Machine-learning estimates, not calculations

Calculations on the Li_Al–O_i pair in corundum (alumina) with ML-estimated HSE06 hybrid DFT (remark: shallow levels aren't counted) yield a (0/−) level relative to the valence band maximum of 1.73 eV.
With ML-estimated HSE06 hybrid DFT, we obtain for the V_Ge–Cu_i pair in germanium (remark: shallow levels aren't counted) a (2−/3−) level relative to the valence band maximum of 0.54 eV.
Calculations on the Li_B–Sb_B pair in cubic boron arsenide (space group F-43m) with estimated HSE06 hybrid DFT (remark: shallow levels aren't counted) yield a (+/0) level relative to the valence band maximum of 0.28 eV.
Calculations on the Na_Al–Sr_Al pair in aluminum nitride with ML-estimated HSE06 hybrid DFT (remark: shallow levels aren't counted) yield a (0/−) level relative to the valence band maximum of 1.47 eV.
Calculations on the Ag_Hf–Y_Hf pair in HZO (space group Pc) (an ordered alloy) with estimated HSE06 hybrid DFT (remark: shallow levels aren't counted) yield a (0/−) level relative to the valence band maximum of 0.91 eV.
With estimated HSE06 hybrid DFT, we obtain for the K_i–La_i pair in rhombohedral lanthanum aluminate (space group R-3c) (remark: shallow levels aren't counted) a (3+/2+) level relative to the valence band maximum of 4.46 eV.
With estimated HSE06 hybrid DFT, we obtain for the Ga_O–Zr_Si pair in alpha-quartz silica (remark: shallow levels aren't counted) a (2+/+) level relative to the valence band maximum of 2.25 eV.
Calculations on Se on O's site next to interstitial Cr in monoclinic HfO2 (space group P21/c) with ML-HSE06 hybrid DFT (remark: shallow levels aren't counted) yield a (3+/2+) level relative to the valence band maximum of 2.05 eV.
With ML-estimated HSE06 hybrid DFT, we obtain for Fe on B's site next to Lu on B's site in BN (space group F-43m) (remark: shallow levels aren't counted) a (+/0) level relative to the valence band maximum of 1.1 eV.
With ML-estimated HSE06 hybrid DFT, we obtain for the Sr_Ca–F_i pair in alpha-calcium fluoride (remark: shallow levels aren't counted) a (0/−) level relative to the valence band maximum of 2.01 eV.
Calculations on the Ge_C–Mg_Si pair in 4H-silicon carbide (space group P63mc) with ML-estimated HSE06 hybrid DFT (remark: shallow levels aren't counted) yield a (2+/+) level relative to the valence band maximum of 0.45 eV.
Calculations on the Fe_Ti–Ta_Ti pair in anatase titanium dioxide (space group I41/amd) with ML-estimated HSE06 hybrid DFT (remark: shallow levels aren't counted) yield a (3+/2+) level relative to the valence band maximum of 0.5 eV.
Calculations on the Hf_Si–V_N pair in sinoite (disilicon dinitride oxide) with ML-estimated HSE06 hybrid DFT (remark: shallow levels aren't counted) yield a (0/−) level relative to the valence band maximum of 3.42 eV.
Calculations on the Lu_Si–Co_i pair in silicon with ML-predicted HSE06 hybrid DFT (remark: shallow levels aren't counted) yield a (2+/+) level relative to the valence band maximum of 0.02 eV.
Calculations on the C_O–Y_Ce pair in ceria (CeO2) (space group Fm-3m) with ML-HSE06 hybrid DFT (remark: shallow levels aren't counted) yield a (3+/+) level relative to the valence band maximum of 2.42 eV.
Calculations on the Te_O–H_i pair in baddeleyite (zirconia) with estimated HSE06 hybrid DFT (remark: shallow levels aren't counted) yield a (+/−) level relative to the valence band maximum of 3.98 eV.
With ML-HSE06 hybrid DFT, we obtain for the Al_Y–Ta_Y pair in cubic yttrium oxide (space group Ia-3) (remark: shallow levels aren't counted) a (0/−) level relative to the valence band maximum of 5.19 eV.
With ML-HSE06 hybrid DFT, we obtain for the N_O–Ni_i pair in hafnon (hafnium silicate) (remark: shallow levels aren't counted) a (3+/2+) level relative to the valence band maximum of 0.67 eV.
Calculations on Ge on W's site next to In on W's site in 2H-WSe2 (space group P63/mmc) with ML-estimated HSE06 hybrid DFT (remark: shallow levels aren't counted) yield a (0/−) level relative to the valence band maximum of 0.24 eV.
Calculations on the Cd_Ga–Cu_Ga pair in gallium arsenide with ML-predicted HSE06 hybrid DFT (remark: shallow levels aren't counted) yield a (2−/3−) level relative to the valence band maximum of 0.88 eV.
With ML-estimated HSE06 hybrid DFT, we obtain for the Nb_Zn–Sr_Ga pair in IGZO (space group P2/m) (an ordered alloy) (remark: shallow levels aren't counted) a (+/0) level relative to the valence band maximum of 2.96 eV.
With ML-estimated HSE06 hybrid DFT, we obtain for the C_Se–V_Zn pair in zinc selenide (remark: shallow levels aren't counted) a (0/2−) level relative to the valence band maximum of 1.24 eV.
With surrogate HSE06 hybrid DFT, we obtain for the I_O–Na_i pair in tetragonal strontium titanate (remark: shallow levels aren't counted) a (5+/4+) level relative to the valence band maximum of 0.36 eV.
Calculations on the C_O–Te_O pair in zinc oxide with ML-predicted HSE06 hybrid DFT (remark: shallow levels aren't counted) yield a (+/0) level relative to the valence band maximum of 1.17 eV.